ML-r²SCAN gives AlMgV₂ [P2₁/m, #11] a mean imaginary dielectric constant ε₂ due to interband transitions at wavelengths of 800 to 2500 nm of 26.9.

ML-r²SCAN gives CoTiB₂ [Pnma, #62] a mean imaginary dielectric constant ε₂ due to interband transitions at wavelengths of 800 to 2500 nm of 39.2.

ML-r²SCAN gives Co₃SmCa₂Si₃ [P3̄m1, #164] a mean imaginary dielectric constant ε₂ due to interband transitions at wavelengths of 800 to 2500 nm of 28.8.

ML-r²SCAN predicts that Ge₄ZnGa₂ [Immm, #71] has a mean imaginary dielectric constant ε₂ due to interband transitions at wavelengths of 800 to 2500 nm of 14.0.

ML-r²SCAN gives Pd₂CuAl₆Mg₃Sr₂ [P3m1, #156] a mean imaginary dielectric constant ε₂ due to interband transitions at wavelengths of 800 to 2500 nm of 32.3.

ML-r²SCAN gives ZnRh₉W₂ [P1̄, #2] a mean imaginary dielectric constant ε₂ due to interband transitions at wavelengths of 800 to 2500 nm of 73.3.

ML-r²SCAN gives Nd6RhIr2N [I-42m] a mean imaginary dielectric constant ε₂ due to interband transitions at wavelengths of 800 to 2500 nm of 34.2.

ML-r²SCAN predicts that Ga₉Zr₂Mg [P4/mmm, #123] has a mean imaginary dielectric constant ε₂ due to interband transitions at wavelengths of 800 to 2500 nm of 60.2.

ML-r²SCAN predicts that CuScSb₂ [P4/nmm, #129] has a mean imaginary dielectric constant ε₂ due to interband transitions at wavelengths of 800 to 2500 nm of 25.4.

ML-r²SCAN gives Ga₂Zn₂MnLa [P3̄m1, #164] a mean imaginary dielectric constant ε₂ due to interband transitions at wavelengths of 800 to 2500 nm of 33.5.

ML-r²SCAN gives Nb₇Ti₅ [Cmmm, #65] a mean imaginary dielectric constant ε₂ due to interband transitions at wavelengths of 800 to 2500 nm of 50.5.

ML-r²SCAN gives AlZnPd₂ [Cm, #8] a mean imaginary dielectric constant ε₂ due to interband transitions at wavelengths of 800 to 2500 nm of 21.7.